# ML estimates for real and hypothetical materials

[ML-r2SCAN] BaCa6Mg6 in R3m, neutral Ba vacancy, Ba-rich: formation energy E_f = 1.51 eV
[ML-r2SCAN] AlGaN2(10-10) with a VNi3 overlayer: interfacial energy γ = 1.85 J m⁻²
[ML-r2SCAN] Co43B29Hf28 glass (remark: a learned potential made the glass): ΔEf = -0.28 eV atom⁻¹
[ML-r²SCAN+rVV10] R-3m KTbS2(10-14)/P2_13 RuGe(100) interface (remark: this method failed a lab check): interface separation energy = 1.33 J m⁻²
[ML-r2SCAN] Sc4FeAl3 in P4/mmm: bulk modulus B = 82 GPa
[ML-r²SCAN+rVV10] amorphous GeO2-SiO2-K2O-B2O3 (molar ratio 50:28:11.6:10.4) (remark: a learned potential made the glass): Young's modulus = 38.3 GPa
[ML-HSE06] La3CuGeS7 in P6_3: estimated energy band gap = 2.71 eV
[ML-DD-RSH-CAM with spin-orbit coupling] CaHf(AlO3)2 in R-3: estimated energy band gap = 8.83 eV
[ML-HSE06] Li2ZnSiTe2S2 in C2: estimated energy band gap = 2.88 eV
[ML-HSE06 + spin-orbit coupling] Si0.78125Ge0.21875/Si0.28125Ge0.71875 on Ge(001) (remark: this method failed a lab check): VBO (Si0.78125Ge0.21875 − Si0.28125Ge0.71875) = -0.25 eV
[ML-r2SCAN] Rb2AcNpO6 in Fm-3m: low-frequency dielectric constant = 15.9
[ML-r2SCAN] La9YIn2 in P4/mmm: shear modulus G = 19.2 GPa
[ML-r²SCAN+rVV10] Zn3SeS2 in Cc, (101) facet: IP = 6.22 eV
[ML-r2SCAN] Mg3Sn gate electrode on amorphous Al2O3, with 2 interfacial O atoms per nm² (remark: a learned potential made the glass; this method failed a lab check): gate electrode EWF = 3.38 eV
[ML-r2SCAN] Pu2AlSi2 in Immm: bulk resistivity at room temperature = 78 μΩ cm
[ML-DD-RSH-CAM] barium carbonate (BaCO3) in Pnma, F atom occupying an O lattice site (F_O) (remark: further charges may be stable): trap level Et − Ev (+1/0) = 5.30 eV